Predictions of a model fitted to DFT for real and hypothetical materials:

Zn2Te3O8 (C2/c), (001) surface / an ML model of the study of adsorption in HSE06+D4 (starting from r²SCAN's structures) / HSE06+D4 adsorption energy of hydrogen: 0.61 eV